Calculated results with some random noise added

Task: estimate the approximate hybrid DFT (HSE06) result for N on O's site next to Sr on Hf's site in HfZrO4 (Pc) (an ordered alloy).
Answer: binding energy (positive if they attract) (N_O(+1) + Sr_Hf(-2) → N_O–Sr_Hf(-1)) 0.71 eV

Task: estimate the approximate hybrid DFT (HSE06) result for Al on Si's site next to In on Si's site in diamond cubic Si (Fd-3m).
Answer: binding energy (positive if they attract) (Al_Si(-1) + In_Si(0) → Al_Si–In_Si(-1)) 0.05 eV

Q: What does approximate hybrid DFT (HSE06) give for a defect pair of Li incorporated on the Zn sublattice and Al incorporated on the Zn sublattice in zinc selenide?
A: The binding energy (positive if they attract) (Al_Zn(+1) + Li_Zn(-1) → Al_Zn–Li_Zn(0)) is 0.41 eV.

Task: estimate the approximate hybrid DFT (HSE06) result for Ge on Al's site next to Hf on Al's site in wurtzite AlN (P63mc).
Answer: binding energy (positive if they attract) (Ge_Al(-1) + Hf_Al(-1) → Ge_Al–Hf_Al(-2)) 1.57 eV

Task: estimate the approximate hybrid DFT (HSE06) result for a vacancy of O next to a vacancy of O in rhombohedral LaAlO3 (R-3c).
Answer: binding energy (positive if they attract) (v_O(0) + v_O(0) → v_O–v_O(0)) 0.39 eV

Q: What does approximate hybrid DFT (HSE06) give for a defect pair of Nb incorporated on the W sublattice and Cl incorporated on the S sublattice in 2H-tungsten disulfide?
A: The binding energy (positive if they attract) (Cl_S(+1) + Nb_W(-1) → Cl_S–Nb_W(0)) is 0.75 eV.

Q: What does approximate hybrid DFT (HSE06) give for a defect pair of an interstitial Li atom and As incorporated on the N sublattice in gallium nitride?
A: The binding energy (positive if they attract) (As_N(+1) + Li_i(+1) → As_N–Li_i(+2)) is -0.4 eV.

Task: estimate the approximate hybrid DFT (HSE06) result for a defect pair of Sc incorporated on the Zr sublattice and F incorporated on the O sublattice in baddeleyite (zirconia).
Answer: binding energy (positive if they attract) (Fermi level at the conduction band's bottom) 0.65 eV

Q: What does approximate hybrid DFT (HSE06) give for a defect pair of a substitutional Si atom and a substitutional S atom in germanium?
A: The binding energy (positive if they attract) (S_Ge(+1) + Si_Ge(0) → S_Ge–Si_Ge(+1)) is -0.32 eV.

Q: What does approximate hybrid DFT (HSE06) give for a defect pair of a missing Si atom and B incorporated on the Si sublattice in 3C-silicon carbide (F4̄3m) (remark: B_Si–v_Si(0) can rearrange into a lower defect; B_Si–v_Si can rearrange into a lower defect; v_Si(+1) can rearrange into a lower defect; v_Si can rearrange into a lower defect)?
A: The binding energy (positive if they attract) (Fermi level at the valence band's top) is 0.78 eV.

Q: What does approximate hybrid DFT (HSE06) give for a defect pair of an interstitial H atom and Sr incorporated on the La sublattice in A-lanthanum oxide (remark: the host may rearrange around Sr_La–H_i(+1))?
A: The binding energy (positive if they attract) (Sr_La(0) + H_i(+1) → Sr_La–H_i(+1)) is 0.26 eV.

Q: What does approximate hybrid DFT (HSE06) give for a defect pair of Mg incorporated on the Al sublattice and F incorporated on the O sublattice in alpha-alumina?
A: The binding energy (positive if they attract) (F_O(-1) + Mg_Al(-1) → F_O–Mg_Al(-2)) is 0.1 eV.

Q: What does approximate hybrid DFT (HSE06) give for a defect pair of a missing As atom and Be incorporated on the Ga sublattice in CuAu-I ordered In₀.₅Ga₀.₅As (P4̄m2) (an ordered alloy)?
A: The binding energy (positive if they attract) (Be_Ga(-1) + v_As(+1) + 2 h⁺ → Be_Ga–v_As(+2)) is 1.2 eV.

Q: What does approximate hybrid DFT (HSE06) give for a defect pair of an interstitial H atom and Fe incorporated on the Ga sublattice in beta-gallium oxide (C2/m)?
A: The binding energy (positive if they attract) (between neutral defects) is 1.13 eV.

Task: estimate the approximate hybrid DFT (HSE06) result for a defect pair of the O self-interstitial and Ge incorporated on the Si sublattice in alpha-quartz silica (P3₂21).
Answer: binding energy (positive if they attract) (Fermi level at the valence band's top) 0.86 eV

Task: estimate the approximate hybrid DFT (HSE06) result for a defect pair of Si incorporated on the B sublattice and a N antisite on the B site in hexagonal boron nitride (remark: N_B(+2) may not be converged).
Answer: binding energy (positive if they attract) (Fermi level at the valence band's top) -0.91 eV